At the ML-r²SCAN level, Ag<sub>3</sub>Co<sub>2</sub>Nb<sub>3</sub> (space group P-62m) shows a plasma frequency of 2.78 eV.
According to ML-r²SCAN, Mn<sub>6</sub>ScGe<sub>6</sub> (space group P6/mmm) has a plasma frequency of 2.06 eV.
According to ML-r²SCAN, SrVAuAs2 (space group I-4m2) has a plasma frequency of 1.92 eV.
According to ML-r²SCAN, Pt<sub>3</sub>CdZn<sub>6</sub> (space group C2/m) has a plasma frequency of 5.75 eV.
At the ML-r²SCAN level, Pd<sub>6</sub>Ir<sub>9</sub>Co<sub>5</sub> (space group P3m1) shows a plasma frequency of 4.59 eV.
At the ML-r²SCAN level, Au<sub>3</sub>AgSr<sub>4</sub>Ba<sub>2</sub> (space group I4mm) shows a plasma frequency of 3.10 eV.
According to ML-r²SCAN, AlPtPa (space group Pnma) has a plasma frequency of 1.82 eV.
At the ML-r²SCAN level, Au<sub>4</sub>Ir<sub>3</sub>Hf (space group Cm) shows a plasma frequency of 3.57 eV.
At the ML-r²SCAN level, Rh<sub>6</sub>TaSb (space group I4/mmm) shows a plasma frequency of 3.92 eV.
At the ML-r²SCAN level, Hf4IrCu (space group P4/mmm) shows a plasma frequency of 3.62 eV.
At the ML-r²SCAN level, MnScMg<sub>2</sub>O<sub>6</sub> (space group P2<sub>1</sub>/c) shows a plasma frequency of 1.08 eV.
At the ML-r2SCAN+rVV10 level, MgCe<sub>3</sub>K<sub>3</sub>S<sub>8</sub> (space group R-3m) shows a plasma frequency of 0.27 eV.